Within an ML model of the study of adsorption in HSE06+D4 (starting from r2SCAN+rVV10's structures), the (001) face of ZnH6C4N4 (P2_1/m) is found to have an adsorption energy of CO by HSE06+D4 of -0.1 eV.
Within ML-r2SCAN+rVV10 with HSE06 band edges, the monolayer WSSe (Se side down)/graphite interface (remark: this method failed a lab check) is found to have an electron barrier of 1.2 eV.